Estimates for ideal, clean interfaces

HoHg (100)/NiSi2 (110) junction; estimated r2SCAN+rVV10; work of separation: 3.1 J/m²